Machine-learning estimates, not calculations

| crystal | symmetry | system | theory | remark | result |
|---|---|---|---|---|---|
| m-ZrO2 | - | Hf_Zr-W_Zr pair | estimated HSE06 | - | E_bind (Fermi level at the host's own trapped hole's level, isolated defects minus complex) 0.05 eV |
| alpha-Al2O3 | R-3c | Mg on Al's site next to Se on O's site | ML-estimated HSE06 | shallow levels aren't counted | trap level E_t − E_v (4+/2+) 0.51 eV |
| zincite (ZnO) | - | C_O-Be_i pair | estimated HSE06 | shallow levels aren't counted | trap level E_t − E_v (2+/+) 0.57 eV |
| 4H-SiC | P63mc | K on Si's site next to Mg on Si's site | surrogate HSE06 | - | E_bind (K_Si^+ + Mg_Si^0 ⇌ (K_Si–Mg_Si)^+, isolated defects minus complex) 1.48 eV |
| diamond cubic Si | #227 | La_Si-S_Si pair | ML-HSE06 | - | E_bind (E_F at the CBM, isolated defects minus complex) 1.64 eV |
| α-quartz GeO2 | - | Lu_Ge-Ti_Ge pair | ML-predicted HSE06 | - | E_bind (Lu_Ge^- + Ti_Ge^0 ⇌ (Lu_Ge–Ti_Ge)^-, isolated defects minus complex) 0.1 eV |
| rutile TiO2 | - | migration of the Sb_Ti–V_Ti pair, q=-3 | ML-r²SCAN | - | migration barrier 2.27 eV |
| molybdenite (MoS2) | #194 | Be_Mo-Mn_i pair | surrogate HSE06 | shallow levels aren't counted | trap depth E_c − E_t (0/-) 0.99 eV |
| c-BN | - | Fe_B-La_B pair | surrogate HSE06 | - | E_bind (neutral defects, isolated defects minus complex) 0.41 eV |
| monoclinic HfO2 | - | Ca_Hf-Ca_Hf pair | ML-estimated HSE06 | - | E_bind (neutral defects, isolated defects minus complex) 0.58 eV |
| hafnon (HfSiO4) | - | Y-on-Si substitution complexed with vanadium in an interstitial position | ML-estimated HSE06 | - | E_bind (E_F at midgap, isolated defects minus complex) 1.27 eV |
| Ga2O3 | C2/m | Fe migration by the interstitial mechanism, β-phase, charge +1 | ML-estimated r²SCAN | - | migration barrier 0.14 eV |